Estimated by a model fitted to DFT

ML-r²SCAN+rVV10 gives a Nb3Sn(110) [Pm-3n]/CsAuCl3(112) [I4/mmm] junction (remark: this method failed a lab check: work of separation) an interface separation energy of 2.8 J/m2.
ML-r²SCAN+rVV10 gives an InTe(100) [Fm-3m]/MgAu(110) [Pm-3m] junction an interface separation energy of 1.1 J/m2.
ML-r²SCAN+rVV10 predicts that a NiCl2(0001) [R-3m]/PbI2(0001) [P63mc] [4H polytype] junction has an interface separation energy of 0.2 J/m2.
ML-r²SCAN+rVV10 predicts that an YbHg(110) [Pm-3m]/PbTiO3(100) [Pm-3m] junction (remark: this method failed a lab check: work of separation) has an interface separation energy of 2 J/m2.
ML-r²SCAN+rVV10 gives P63/mmc PtSn(10-10) on P63/mmc Ti2AlC(0001) an interface separation energy of 3.4 J/m2.
ML-r²SCAN+rVV10 predicts that a NaRhO2(10-14) [R-3m]/LaCuOSe(102) [P4/nmm] junction has an interface separation energy of 1 J/m2.
ML-r²SCAN+rVV10 gives a Ta2Se(001) [P4/nmm]/ScB2(11-20) [P6/mmm] junction an interface separation energy of 0.9 J/m2.
ML-r²SCAN+rVV10 predicts that an Al(100) [Fm-3m]/ZrSiSe(001) [P4/nmm] junction has an interface separation energy of 0.5 J/m2.
ML-r²SCAN+rVV10 predicts that Fm-3m Cu(100) on I4/mmm Hf3Te2(001) has an interface separation energy of 1.1 J/m2.
ML-r²SCAN+rVV10 gives a NiGe(001) [Pnma]/SeO2(100) [P42/mbc] junction (remark: this method failed a lab check: work of separation) an interface separation energy of 0.6 J/m2.
ML-r²SCAN+rVV10 gives a Nb21S8(100) [I4/m]/PbTe(100) [Fm-3m] junction (remark: this method failed a lab check: work of separation) an interface separation energy of 1.8 J/m2.
ML-r²SCAN+rVV10 gives a Pd2B(010) [Pnnm]/RuTe2(100) [Pa-3] junction (remark: this method failed a lab check: work of separation) an interface separation energy of 1.6 J/m2.
ML-r²SCAN+rVV10 predicts that a ThSe2(101) [Pnma]/TiO2(100) [P42/mnm] junction has an interface separation energy of 0.9 J/m2.
ML-r²SCAN+rVV10 gives I4/m Nb4N5(100) on P4/nmm HfSiS(001) an interface separation energy of 1.1 J/m2.
ML-r²SCAN+rVV10 gives P6222 NbSi2(10-10) on Pn-3m SiC2N4(110) (remark: this method failed a lab check: work of separation) an interface separation energy of 0.9 J/m2.
ML-r²SCAN+rVV10 gives F-43m GaSb(100) on I4/mmm Ba2SnO4(001) an interface separation energy of 1 J/m2.
ML-r²SCAN+rVV10 gives a ScVO4(101) [I41/amd]/ZnAs(001) [Pbca] junction an interface separation energy of 0.6 J/m2.
ML-r²SCAN+rVV10 gives Pm-3m YbHg(100) on C2/c SrSiO3(11-1) (remark: this method failed a lab check: work of separation) an interface separation energy of 1 J/m2.
ML-r²SCAN+rVV10 gives a Mg(0001) [P63/mmc]/AlN(0001)B [P63mc] junction (remark: this method failed a lab check: work of separation) an interface separation energy of 2.2 J/m2.
ML-r²SCAN+rVV10 predicts that AgMg(110) on a Si-ended La2SiO5(010) substrate (remark: this method failed a lab check: a work of adhesion's change between two substrates) has a work of interfacial separation per unit area of 0.8 J/m2.
ML-r²SCAN+rVV10 gives a BaTiO3(11-20) [R3m]/Cu3TaS4(110) [P-43m] junction an interface separation energy of 1 J/m2.
ML-r²SCAN+rVV10 gives a Cu3Al(001) [Pmmn]/MgSiAs2(110) [I-42d] junction (remark: this method failed a lab check: work of separation) an interface separation energy of 1.6 J/m2.
ML-r²SCAN+rVV10 gives a HoTl(100) [Pm-3m]/Nb5Te4(110) [I4/m] junction an interface separation energy of 1.8 J/m2.
ML-r²SCAN+rVV10 predicts that P21/m Ir4Si5(001) on F-43m CdSe(110) (remark: this method failed a lab check: work of separation) has an interface separation energy of 1.2 J/m2.
ML-r²SCAN+rVV10 gives a PrHg(110) [Pm-3m]/TaRuSb(110) [F-43m] junction (remark: this method failed a lab check: work of separation) an interface separation energy of 2.4 J/m2.
ML-r²SCAN+rVV10 gives a Cs2PtCl6(111) [Fm-3m]/Tl2PtCl6(111) [Fm-3m] junction an interface separation energy of 0.3 J/m2.
ML-r²SCAN+rVV10 gives Fm-3m HfC(100) on P63/mmc BaNiO3(11-20) (remark: this method failed a lab check: work of separation) an interface separation energy of 1.6 J/m2.
ML-r²SCAN+rVV10 gives a CdO(100) [Fm-3m]/BiVO4(010) [C2/c] junction an interface separation energy of 0.7 J/m2.
ML-r²SCAN+rVV10 gives a KCl(100) [Fm-3m]/CuPN2(101) [I-42d] junction an interface separation energy of 0.9 J/m2.
ML-r²SCAN+rVV10 gives Pmn21 Cu3PSe4(010) on I4/mmm Tb2O2Te(101) an interface separation energy of 0.7 J/m2.
ML-r²SCAN+rVV10 gives a Zr3Ge(100) [P42/n]/AlInN2(100) [Pmc21] [wurtzite (11-20)] junction (remark: this method failed a lab check: work of separation) an interface separation energy of 3.8 J/m2.
ML-r²SCAN+rVV10 gives a Ge(100) [Fd-3m]/Cu2SiSe3(010) [Cc] junction an interface separation energy of 0.9 J/m2.